Cr2 Mo4 O9 [No. 167], temp. 300 K / ML-r2SCAN+U / frequency below which heat is carried (50%): 72 cm-1
Co1 Li2 S2 [No. 72], temp. 300 K / ML-r²SCAN / frequency below which heat is carried (50%): 54 cm-1
B6 Cd1 O18 Pb1 Sr6 [No. 2], temp. 300 K / ML-r²SCAN / frequency below which heat is carried (50%): 45 cm-1
Ca2 K1 Mg2 P3 [No. 166], temp. 300 K / ML-r2SCAN+rVV10 / frequency below which heat is carried (50%): 80 cm-1
Ba1 Ge1 O1 S1 [No. 57], temp. 300 K / ML-r²SCAN / frequency below which heat is carried (50%): 40 cm-1
K3MgCo3F12 [R3c], at 300 K / ML-r2SCAN+U / frequency below which heat is carried (50%): 56 cm-1
O4 Pt1 Sc1 Zn1 [No. 15], temp. 300 K / ML-r²SCAN / frequency below which heat is carried (50%): 57 cm-1
NiGaAlO4 [Imma], at 300 K / ML-r2SCAN+U / frequency below which heat is carried (50%): 87 cm-1
F1 Ho4 Na5 O16 Sn4 [No. 82], temp. 300 K / ML-r²SCAN / frequency below which heat is carried (50%): 46 cm-1
BiHfSbO6 [P312], at 300 K / ML-r²SCAN / frequency below which heat is carried (50%): 61 cm-1
As2 Se11 Si1 Zn7 [No. 186], temp. 300 K / ML-r2SCAN+rVV10 / frequency below which heat is carried (50%): 32 cm-1
Gd2 Mg1 O6 Y1 [No. 2], temp. 300 K / ML-r²SCAN / frequency below which heat is carried (50%): 51 cm-1